Machine-learning estimates (not first-principles results):

NaCdBTe₃ (space group Cc), (1 1 1̄) face by ML-DFT-r2SCAN => surface energy 0.20 J/m²
ScPt3 on AlSb(110) by ML-r²SCAN with HSE06 band edges (remark: this method failed a lab check) => electron barrier 0.99 eV
LaAsO₄ (space group I4₁/amd), at T = 300 K by ML-DFT-r2SCAN => isotopically pure lattice thermal conductivity 9.1 W/(m K)
In₂AsP (110) contacted by VNi₂ by ML-r²SCAN with HSE06 band edges (remark: this method failed a lab check) => electron barrier -0.11 eV